ML estimates for materials that may not exist.

Compound	Space group	Method	Result
ZrS₃ monolayer contacted by Pt (110)	-	ML-r²SCAN+rVV10	work of separation without relaxation 2.29 J/m2
TiAl₇Nb₈C₁₆	P-1, no. 2	ML-r²SCAN	bulk modulus B 248 GPa
Pt on InP(110)	-	ML-r²SCAN	specific interface energy γ_i -1.22 J/m2
VZn₃ contact on 6H-SiC (0001)	-	ML-r²SCAN	specific interface energy γ_i 1.62 J/m2